Machine-learning estimates for known or invented materials (not calculations).

Q: What does ML-DFT-r2SCAN give for Si2O3 in R-3c?
A: The mean lattice thermal conductivity with one isotope of each element at 300 K by the Boltzmann equation in r2SCAN is 44 W/(m K).

Task: estimate the ML-DFT-HSE06 result for glassy Si₂₈.₇Al₁₀.₁O₃₈.₆N₂₂.₆ (remark: a learned potential made the glass).
Answer: estimated gap with tail states 4.65 eV

Task: estimate the ML-r2SCAN+rVV10 result for P2/c NiWO4(010) on R-3c Al2O3(0001) (remark: this method failed a lab check).
Answer: work of separation 1.67 J/m²

Task: estimate the ML-r2SCAN+U result for the (112̄0) InAlVF₆ surface in No. 149 (from the bulk band edges).
Answer: ionization energy 4.70 eV

Task: estimate the ML-DFT-r2SCAN result for ErVPd12Rh3I in C2/m (remark: 4f levels left out).
Answer: estimated band gap 0.00 eV

Q: What does ML-r2SCAN+U give for Li₂Ni₂Mo₃O₁₂ in No. 15?
A: The mean electron effective mass is 12.3 m_e.

Task: estimate the ML-DFT-r2SCAN result for a film of crystalline La₃Al on a-ZrO₂, interfacial oxygen 4.5 nm⁻² (remark: a learned potential made the glass).
Answer: unrelaxed work of separation 4.10 J/m²

Task: estimate the ML-r2SCAN+rVV10 with HSE06 band edges result for CaIn₂P₂ (0001) [P6₃/mmc]/AlSb (111)B [F4̄3m].
Answer: valence offset (film less substrate) 0.43 eV

Q: What does ML-DFT-r2SCAN give for Rb₃Sr₂UTe₆ in No. 12 (temperature: 300)?
A: The mean lattice thermal conductivity with one isotope of each element at 300 K by the Boltzmann equation in r2SCAN is 1.20 W/(m K).

Task: estimate the ML-HSE06, on the structure from r2SCAN+U result for Mn₂VO₅ in No. 62.
Answer: electronic permittivity 5.00

Q: What does ML-DFT-r2SCAN give for SrPuF6 in R-3m?
A: The hole mass is 15.7 m_e.

Task: estimate the ML-DFT-r2SCAN result for the interchange of one Sn atom and one Zr atom in Ra₂ZrSnO₆ in No. 225 (charge: 0).
Answer: energy to exchange two nearby atoms 0.31 eV